Machine-learning estimates for possibly hypothetical materials (not first-principles results)

| crystal | theory | remark | electron barrier [eV] |
|---|---|---|---|
| I4/mcm Mo5Si3(110) on P-421m BaS3(001) | ML-r2SCAN+rVV10 with HSE06 band edges | this method failed a lab check | 0.9 |
| α-Ga(111)/trigonal CaZn$_{2}$P$_{2}$(0001) | ML-r2SCAN+rVV10 with HSE06 band edges | this method failed a lab check | 1.0 |
| hexagonal Zr(10$\bar{1}$0)/orthorhombic ZnSb(010) | ML-r2SCAN+rVV10 with HSE06 band edges | this method failed a lab check | 0.5 |
| hexagonal WN(10$\bar{1}$2)/cubic GeTe(100) | ML-r2SCAN+rVV10 with HSE06 band edges | this method failed a lab check | 0.3 |
| orthorhombic CaAg(010)/rhombohedral RbSmO$_{2}$(0001) | ML-r2SCAN+rVV10 with HSE06 band edges | this method failed a lab check; 4f levels left out | 4.1 |
| cubic MgAu(110)/cubic C(110) | ML-r2SCAN+rVV10 with HSE06 band edges | this method failed a lab check | 4.2 |
| I-4 Ni3P(110) on F-43m GaSb(100) | ML-r2SCAN+rVV10 with HSE06 band edges | this method failed a lab check | 0.6 |
| tetragonal TiAl$_{3}$(112)/cubic Ar(100) | ML-r2SCAN+rVV10 with HSE06 band edges | this method failed a lab check | 3.6 |